These calculated values have been blurred a little, so none is exact

Within approximate HSE06, Ga on Si's site next to interstitial H in α-quartz SiO2 is found to have a ε(0/-2) above the valence band maximum of 6.51 eV.
The V_Ga defect and a single Zn atom replacing Ga side by side in β-Ga2O3 was studied in approximate HSE06 (remark: Zn_Ga–v_Ga(-3) may not be converged; Zn_Ga–v_Ga can rearrange into a lower defect), where its transition level above valence band (0/-3) equals 1.87 eV.